Task: estimate the ML-r2SCAN+rVV10 result for Mg8As5Se in I-4.
Answer: rms Fermi velocity 2.99 ×10⁵ m/s

Task: estimate the ML-r2SCAN result for Fe8Sb2Ir6Pd5Ru2 in P3m1, #156.
Answer: rms Fermi velocity 3.13 ×10⁵ m/s